Estimated by a model fitted to DFT

ML-predicted r2SCAN+rVV10 predicts that MoB₂(011̄2) covered by Al(001) (remark: this method has passed no lab check, and failed one on pairs that react) has a work of separation of 3.28 J/m². ML-predicted r2SCAN+rVV10 gives Mg(101̄0) on top of δ-NbN(100) a work of separation of 1.49 J/m². ML-predicted r2SCAN+rVV10 gives Pnma GeS(100) on P-3m1 BaMg2As2(10-11) a work of separation of 0.49 J/m². ML-predicted r2SCAN+rVV10 predicts that Li(100) on top of CaBr₂(100) (remark: this method failed a lab check: work of separation) has a work of separation of 0.37 J/m². ML-predicted r2SCAN+rVV10 predicts that diamond-structured C(110) covered by Re(0001) (remark: this method failed its lab check) has a work of separation of 5.39 J/m². ML-predicted r2SCAN+rVV10 predicts that CaMnO₃(010) on top of WO₃(001) has a work of separation of 0.98 J/m². ML-predicted r2SCAN+rVV10 gives ThRh₃(110) on top of Pd₂Si(101̄0) a work of separation of 4.16 J/m². ML-predicted r2SCAN+rVV10 gives Ti₃InN(111) on top of LaNi₂(111) a work of separation of 2.53 J/m². ML-predicted r2SCAN+rVV10 gives Cmcm CaTi2O4(001) on F-43m GaN(100) (remark: this method failed a lab check: work of separation) a work of separation of 2.78 J/m². ML-predicted r2SCAN+rVV10 predicts that InTe(100) on top of PrPt₂(100) has a work of separation of 1.83 J/m². ML-predicted r2SCAN+rVV10 gives ZnSnP₂(100) on top of SrMoO₄(001) a work of separation of 0.45 J/m². ML-predicted r2SCAN+rVV10 gives YSi(111) covered by Pt(001) (remark: this method has passed no lab check, and failed one on pairs that react) a work of separation of 4.39 J/m². ML-predicted r2SCAN+rVV10 gives P63/mmc Be(0001) on P63/mmc BN(0001) (remark: this method failed a lab check: work of separation) a work of separation of 0.4 J/m². ML-predicted r2SCAN+rVV10 gives Nb₆C₅(111̄) on top of TiC(100) a work of separation of 3.04 J/m². ML-predicted r2SCAN+rVV10 predicts that Ca(111) on top of LaNbO₄(110) (remark: this method failed a lab check: work of separation) has a work of separation of 1.01 J/m². ML-predicted r2SCAN+rVV10 gives Mo₃Ga(110) on top of Y₂BiO₂(101) a work of separation of 2.43 J/m². ML-predicted r2SCAN+rVV10 gives In(001) on top of Ba₂Nb₅O₉(001) a work of separation of 0.92 J/m². ML-predicted r2SCAN+rVV10 predicts that YbHg(111) on top of ScPdSb(100) (remark: this method failed a lab check: work of separation) has a work of separation of 1.75 J/m². ML-predicted r2SCAN+rVV10 predicts that Pnma Ca2Sn(100) on Pna21 CdP2(010) has a work of separation of 1.53 J/m². ML-predicted r2SCAN+rVV10 predicts that tetragonal MoO₂(101) on top of CaF₂(111) (remark: this method failed a lab check: work of separation) has a work of separation of 1.09 J/m². ML-predicted r2SCAN+rVV10 gives Ru(0001) on PdSi(111) (MnP structure) (remark: this method has passed no lab check, and failed one on pairs that react) a work of separation of 3.69 J/m². ML-predicted r2SCAN+rVV10 gives Hf₃Al₃C₅(0001) on top of TiSi₂(010) (Fddd) a work of separation of 2.54 J/m². ML-predicted r2SCAN+rVV10 predicts that TiGe₂(111) on top of YMg(100) has a work of separation of 3.1 J/m². ML-predicted r2SCAN+rVV10 gives CaAg(010) on top of Hf₅Al₃N(0001) a work of separation of 1.87 J/m². ML-predicted r2SCAN+rVV10 gives BaBr₂(100) on top of PbBr₂(100) a work of separation of 0.77 J/m². ML-predicted r2SCAN+rVV10 gives Ti₂N(111) on top of MoSe₂(0001) (remark: this method failed a lab check: work of separation) a work of separation of 1.48 J/m². ML-predicted r2SCAN+rVV10 gives BaPd(010) on top of IrO₂(100) a work of separation of 2.31 J/m². ML-predicted r2SCAN+rVV10 predicts that Sn(100) on top of NbB₂(112̄0) has a work of separation of 1.92 J/m². ML-predicted r2SCAN+rVV10 gives Ca(110) on top of AlB2-type YSi₂(101̄1) a work of separation of 1.53 J/m². ML-predicted r2SCAN+rVV10 gives Mo₅Si₃(100) on top of V₃Ge(100) a work of separation of 4.51 J/m². ML-predicted r2SCAN+rVV10 predicts that Fm-3m Co(100) on Im-3m W(110) has a work of separation of 5.12 J/m². ML-predicted r2SCAN+rVV10 predicts that ScPd₃(100) on top of Mo₂N(101) has a work of separation of 3.79 J/m².